About these data: all values are estimated by a machine-learned model of the named method and are neither calculated nor measured. Some random noise has been added.

The segregation energy (best interface site versus semiconductor bulk, negative values favour pile-up) for Al on a host lattice site sitting between the Ga film and the Si(110) surface (remark: an idealized interface), according to ML-estimated r²SCAN, is -0.5 eV.
Property: binding energy (positive if they attract) (between neutral defects); system: a lanthanum vacancy defect next to a hydrogen interstitial defect in rhombohedral LAO; ML-estimated HSE value: about 4.88 eV.
Entry for the complex formed by vanadium replacing tin and rhenium replacing tin in rutile tin dioxide (No. 136): ML-estimated HSE binding energy (positive means attraction) for neutral pair from neutral constituents = 1.9 eV.
The energy of segregation (dopant at the optimal interface site minus dopant in the semiconductor) that ML-estimated r²SCAN assigns to a-TiO₂ on Si(100) with an extra Ni atom between lattice sites at the interface (remark: an idealized interface; a learned potential made the glass) is -0.5 eV.
Q: What is the ML-estimated r2SCAN+rVV10 interfacial work of separation (both surfaces relaxed, impurity retained by the one that binds it more strongly) for Al₃Sc(111) on B-ended VB₂(0001) (aluminium diboride structure) with 6.9 atoms of O per square nanometre between them (remark: this method has passed no lab check, and failed one on pairs that react)? A: 2.1 J/m^2.
Entry for B-ended HfB₂(0001) (aluminium diboride structure) coated with Sn(100), with 2/3 ML of N at the boundary (remark: not checked against measurements): ML-estimated r²SCAN separation energy per unit area (after relaxation, impurity kept on the side that minimizes the energy) = about 1.4 J/m^2.
Within the ML-estimated r²SCAN approximation, the segregation energy (final minus initial energy as the dopant leaves the semiconductor interior for the best interface site) for a single Au interstitial located at the Si(100)/a-Sc₀.₈Y₀.₂O₁.₅ boundary (remark: an idealized interface; a learned potential made the glass) takes the value -0.8 eV.
Turning to the nitrogen-niobium pair (N_{As}–Nb_{B}) in cubic boron arsenide, the ML-estimated HSE binding energy (positive if they attract) (between neutral defects) amounts to about 3.0 eV.
As for one In atom in place of a host Si atom at the Si(111) face beneath a layer of Re (hcp) (remark: an idealized interface), the segregation energy per atom (most stable interface position minus a position inside the semiconductor) with ML-estimated r²SCAN comes out at about -1.3 eV.
